Values estimated by a neural network (not simulated directly).

We ran ML-evGW0 on ScGaF<sub>6</sub> (Fm-3m, cubic) and found that its estimated bandgap energy is 11.3 eV. We ran ML-r2SCAN+rVV10 on Lu<sub>2</sub>ZrGeTe<sub>6</sub> (R-3m, rhombohedral) and found that its estimated bandgap energy is 0.5 eV. We ran ML-PBEsol with spin–orbit coupling on La3Pd2 (P4/mbm) and found that its room-temperature resistivity is 171 μΩ cm. When V<sub>2</sub>FeNiC<sub>2</sub> (Cmcm, orthorhombic) is calculated with ML-DFT-r2SCAN, the enthalpy of formation is -0.3 eV per atom. We ran ML-DFT-r2SCAN on Rb<sub>3</sub>UMn<sub>3</sub>Co<sub>3</sub>Pb<sub>2</sub>S<sub>12</sub> (Cc, monoclinic) and found that its electron effective mass m* is 11 m_0. When Fe<sub>56</sub>K<sub>19</sub>Al<sub>12</sub>P<sub>13</sub> glass is calculated with ML-DFT-r2SCAN (remark: a learned potential made the glass), the mass density ρ<sub>m</sub> is 4.5 g cm⁻³. When a crystalline GaHfN<sub>2</sub> gate electrode on amorphous ZrO<sub>2</sub> is calculated with ML-DFT-r2SCAN (remark: a learned potential made the glass), the unrelaxed work of separation is 2.5 J/m². When Vac<sub>O</sub><sup>0</sup> in TlAuO<sub>3</sub> (P2<sub>1</sub>/m, monoclinic) (O-rich conditions) is calculated with ML-DFT-r2SCAN, the ΔE<sub>f</sub> is 1.2 eV.